# Approximate values from a learned model for materials that may not exist (not calculations)

1. monoclinic strontium gallate in P2₁/c, Mg_Ga: ML-r²SCAN with HSE06 band edges (remark: further charges may be stable) transition level ε(0/-) measured from the VBM 1.53 eV
2. cubic Ag₃NbS₄ in P-43m, Ni_Nb: ML-DD-RSH-CAM (remark: further charges may be stable) transition level ε(0/-) measured from the VBM 0.86 eV
3. orthorhombic CuHg₂InS₄ in Pmn2₁, Rh_S: ML-HSE06 (remark: further charges may be stable) transition level ε(0/-) measured from the VBM 0.63 eV
4. InAl7N8 in Cm, N on Al's site: ML-r²SCAN with HSE06 band edges (remark: further charges may be stable) transition level ε(0/-) measured from the VBM 2.53 eV
5. cubic ordered InAs₀.₈₇₅P₀.₁₂₅ in F-43m, N_As: ML-HSE06 (remark: further charges may be stable) transition level ε(0/-) measured from the VBM 0.98 eV
6. orthorhombic Cu₂MgSiSe₂S₂ in Fmm2, N_Se: ML-DD-RSH-CAM (remark: further charges may be stable) transition level ε(0/-) measured from the VBM 1.24 eV
7. hexagonal YCuO₂ in P6₃/mmc, Hᵢ: ML-HSE06 (remark: further charges may be stable) transition level ε(0/-) measured from the VBM 2.13 eV
8. monoclinic GeSiS₃ in P2₁/c, N_S: ML-r²SCAN+rVV10 with HSE06 band edges (remark: further charges may be stable) transition level ε(0/-) measured from the VBM 0.80 eV
9. cubic CaIn₂Mo₂O₇ in Fm-3m, Li_Ca: ML-r²SCAN with HSE06 band edges (remark: further charges may be stable) transition level ε(0/-) measured from the VBM 0.47 eV
10. orthorhombic LaAl₂AmO₆ in Imm2, Mg_Al: ML-r²SCAN with HSE06 band edges (remark: further charges may be stable) transition level ε(0/-) measured from the VBM 0.74 eV
11. cubic ZnBe₃O₄ in P-43m, Li_Be: ML-HSE06 (remark: further charges may be stable) transition level ε(0/-) measured from the VBM 0.56 eV
12. trigonal Ag₂MnTi₂S₆ in P-31m, P_S: ML-HSE06 (remark: further charges may be stable) transition level ε(0/-) measured from the VBM 0.11 eV
13. cubic Sr₂InNbO₆ in Fm-3m, V_Nb: ML-r²SCAN with HSE06 band edges (remark: further charges may be stable) transition level ε(0/-) measured from the VBM 1.82 eV
14. tetragonal cadmium thioindate in I-4, Cd_In: ML-r²SCAN+rVV10 with HSE06 band edges (remark: further charges may be stable) transition level ε(0/-) measured from the VBM 0.58 eV
15. triclinic CsSnSe₃ in P-1, N_Se: ML-r²SCAN+rVV10 with HSE06 band edges (remark: further charges may be stable) transition level ε(0/-) measured from the VBM 1.49 eV
16. triclinic Cu₂W₂O₇ in P-1, O_Cu: ML-DD-RSH-CAM (remark: further charges may be stable) transition level ε(0/-) measured from the VBM 1.39 eV